This document contains no calculations or measurements, only machine-learned estimates of what each named method would give. Some random noise has been added.

[estimated r2SCAN meta-GGA] The minimum segregation energy (interface minus semiconductor interior, at the most favourable site) for a single vanadium interstitial in the interfacial region of NbCo2Ga (relaxed from COD 1524143)/Si(100) (remark: an idealized interface) is about -1.81 eV.
The estimated r2SCAN meta-GGA data give the best-site segregation energy (interface minus semiconductor interior) for the Ru interstitial at the interface between a-La0.6Al0.4O1.5 and Ge(100) (remark: an idealized interface; a learned potential made the glass) as -0.2 eV.
The estimated r2SCAN meta-GGA value of the dopant segregation energy (positive if the dopant prefers the semiconductor interior to every interface site) for a single Na interstitial at the interface of Si(100) with an overlayer of a-Ga0.7La0.3O1.5 (remark: an idealized interface; a learned potential made the glass) is -4.2 eV.
Estimated r2SCAN meta-GGA | an interstitial Ti atom sitting between the a-Al0.6Si0.4O1.7 film and the Si(100) surface (remark: an idealized interface; a learned potential made the glass) | segregation energy per dopant atom | about 0.1 eV
Here the segregation energy (dopant energy at the best interface site minus that inside the semiconductor) for substitutional Al on the Si site at the interface that SiGe(110) forms with LaSn3 (remark: an idealized interface) is given by estimated r2SCAN meta-GGA as -0.8 eV.
At the estimated r2SCAN meta-GGA level, the segregation energy (minimum dopant energy over interface sites minus its energy within the semiconductor) for Zn at an interstitial site at the boundary between Si(111) and a film of CrGe (remark: an idealized interface) is -1.60 eV.
Estimated r2SCAN meta-GGA predicts the segregation energy (dopant energy at the best interface site minus that inside the semiconductor) for the V (bcc)/SiGe(110) heterointerface hosting an interstitial Zr atom (remark: an idealized interface) to be about -3.5 eV.
Estimated r2SCAN meta-GGA predicts the interface segregation energy for Ga substituting for Ge at an interface site in the Y (hcp)/Ge(100) stack (remark: an idealized interface) to be -1.0 eV.
Estimated segregation energy per dopant atom for S on the Si sublattice sitting between the PdCu3 film and the Si(110) surface (remark: an idealized interface) (estimated r2SCAN meta-GGA): -2.2 eV.
Based on estimated r2SCAN meta-GGA, the interface segregation energy (lowest-energy interface site minus semiconductor bulk site) for a single Ru interstitial at the junction of Sc3Si5 (AlB2 type with ordered vacancies) and Ge(100) (remark: an idealized interface) is estimated at about -3.0 eV.
Within the estimated r2SCAN meta-GGA approximation, the interface segregation energy (referenced to the dopant inside the semiconductor, negative if the best interface site attracts it) for one Li atom in an interstitial position at the junction of a-Ga2O3 and Si3Ge(001) (remark: an idealized interface; a learned potential made the glass) takes the value -2.3 eV.
In this work, the segregation energy for a substitutional Ga atom at the CaGe/Ge(100) interface (remark: an idealized interface) at the estimated r2SCAN meta-GGA level is 0.1 eV.
Property: segregation energy (dopant energy at the best interface site minus that inside the semiconductor); system: one Zr atom in an interstitial position at the junction of Ru2Si (Co2Si type) and Ge(110) (remark: an idealized interface); estimated r2SCAN meta-GGA value: -2.85 eV.
Evaluating the best-site segregation energy for In at a site normally held by Ge at an interface site in the OsB2 (relaxed from COD 1510804)/Ge(100) stack (remark: an idealized interface) with estimated r2SCAN meta-GGA gives -0.9 eV.
